rhombohedral AuNa₃Te₂ (space group R3̄c, rhombohedral) / ML-r2SCAN+rVV10 / electron band mass 0.42 m_0
orthorhombic Cs₂GeSb₂ (space group Ibam, orthorhombic) / ML-r2SCAN+rVV10 / electron band mass 1.15 m_0
tetragonal GeH₂Na₂S₃ (space group I4/mmm, tetragonal) / ML-r2SCAN / electron band mass 0.45 m_0
monoclinic O₄SeSn (space group P2₁/c, monoclinic) / ML-r2SCAN / electron band mass 0.55 m_0
Au18H4F10P2O (space group P1) / ML-r2SCAN+rVV10 / electron band mass 0.63 m_0
monoclinic BiCs₁₂F₂₄Y₃ (space group P2₁, monoclinic) / ML-r2SCAN / electron band mass 3.1 m_0
cubic CdF₆Rb₂Sr (space group Fm3̄m, cubic) / ML-r2SCAN+U+rVV10 / electron band mass 0.51 m_0
orthorhombic LaO₅P₂ (space group Pmmn, orthorhombic) / ML-r2SCAN+rVV10 / electron band mass 3.7 m_0
orthorhombic Bi₂CsO₆V (space group Pca2₁, orthorhombic) / ML-r2SCAN+rVV10 / electron band mass 2.20 m_0
scheelite CaO₄W / ML-r2SCAN / electron band mass 3.1 m_0
orthorhombic Ba₃La₂₀O₄₀Ra₂Sr₅ (space group Pmc2₁, orthorhombic) / ML-r2SCAN / electron band mass 0.87 m_0
Pu2NBr3 (space group C2/m) / ML-r2SCAN / electron band mass 12.9 m_0
monoclinic AsBr₆Pa (space group C2/m, monoclinic) / ML-r2SCAN+U+rVV10 / electron band mass 6.5 m_0
triclinic CaGeTe₂ (space group P1̄, triclinic) / ML-r2SCAN+rVV10 / electron band mass 0.32 m_0
KB3Se5 (space group P21212) / ML-r2SCAN+rVV10 / electron band mass 1.14 m_0
monoclinic H₈N₁₄Se₂ (space group P2₁/c, monoclinic) / ML-r2SCAN+rVV10 / electron band mass 4.7 m_0